Formula & Functional & Remark & Work of separation [J/m²] \\
\hline
orthorhombic PbZrO3(001)/trigonal Te(10-10) & ML-r²SCAN+rVV10 & this method failed a lab check & 0.4 \\
tetragonal CuBSe2(110)/tetragonal CdSiAs2(110) & ML-r²SCAN+rVV10 & this method failed a lab check & 0.7 \\
orthorhombic SiS2(010)/rhombohedral B(10-11) & ML-r²SCAN+rVV10 & this method failed a lab check & 1.2 \\
F-43m BAs(110) on P63mc MoN(10-10) & ML-r²SCAN+rVV10 & this method failed a lab check & 2.3 \\